{"compound": "Ca2MgN2", "space_group": "I4/mmm", "system": "interstitial N", "method": "ML-r2SCAN with HSE06 band edges", "remark": "further charges may be stable", "trap depth E_c − E_t (+/0) [eV]": 0.90}
{"compound": "Li4P2S6 (lithium hexathiohypodiphosphate)", "space_group": "P-3m1", "system": "N_S", "method": "ML-r2SCAN with HSE06 band edges", "remark": "further charges may be stable", "trap depth E_c − E_t (+/0) [eV]": 3.35}
{"compound": "Mg2Be2NiO5", "space_group": "Pca21", "system": "V_Ni", "method": "ML-r2SCAN with HSE06 band edges", "remark": "further charges may be stable", "trap depth E_c − E_t (+/0) [eV]": 4.12}
{"compound": "CdAl2O4 (cadmium aluminate)", "space_group": "Pnma", "system": "Cl_O", "method": "ML-r2SCAN with HSE06 band edges", "remark": "further charges may be stable", "trap depth E_c − E_t (+/0) [eV]": 0.02}
{"compound": "MgCuTe", "space_group": "Pnma", "system": "V_Te", "method": "ML-DD-RSH-CAM", "remark": "further charges may be stable", "trap depth E_c − E_t (+/0) [eV]": 0.88}
{"compound": "PrEuPaNbO8", "space_group": "I41/a", "system": "V_O", "method": "ML-r2SCAN with HSE06 band edges", "remark": "further charges may be stable; 4f levels left out", "trap depth E_c − E_t (+/0) [eV]": 0.58}
{"compound": "InAl7N8", "space_group": "Cm", "system": "N_In", "method": "ML-DD-RSH-CAM", "remark": "further charges may be stable", "trap depth E_c − E_t (+/0) [eV]": 2.68}
{"compound": "RbDyS2", "space_group": "R-3m", "system": "F_S", "method": "ML-HSE06", "remark": "further charges may be stable; 4f levels left out", "trap depth E_c − E_t (+/0) [eV]": 0.05}
{"compound": "Mg2SeS", "space_group": "P3m1", "system": "interstitial Se", "method": "ML-HSE06", "remark": "further charges may be stable", "trap depth E_c − E_t (+/0) [eV]": 3.11}
{"compound": "P4ON6", "space_group": "Pnnm", "system": "Cl on O's site", "method": "ML-DD-RSH-CAM", "remark": "further charges may be stable", "trap depth E_c − E_t (+/0) [eV]": 3.81}
{"compound": "CaSb4Te7", "space_group": "P-3m1", "system": "Ir_Sb", "method": "ML-HSE06", "remark": "further charges may be stable", "trap depth E_c − E_t (+/0) [eV]": 0.55}
{"compound": "Sr26MnO27", "space_group": "Fm-3m", "system": "interstitial Sr", "method": "ML-HSE06", "remark": "further charges may be stable", "trap depth E_c − E_t (+/0) [eV]": 0.09}
{"compound": "hexagonal tungsten bronze-type aluminum fluoride", "system": "O_F", "method": "ML-HSE06", "remark": "further charges may be stable", "trap depth E_c − E_t (+/0) [eV]": 8.17}
{"compound": "Sr2CoTaO6", "space_group": "Fm-3m", "system": "interstitial Cu", "method": "ML-r2SCAN with HSE06 band edges", "remark": "further charges may be stable", "trap depth E_c − E_t (+/0) [eV]": 0.74}
{"compound": "Zr2N2Se", "space_group": "P63/mmc", "system": "Cu_Se", "method": "ML-HSE06", "remark": "further charges may be stable", "trap depth E_c − E_t (+/0) [eV]": 0.55}
{"compound": "C2H8NO5P", "space_group": "P21/c", "system": "P_i", "method": "ML-HSE06", "remark": "further charges may be stable", "trap depth E_c − E_t (+/0) [eV]": 3.05}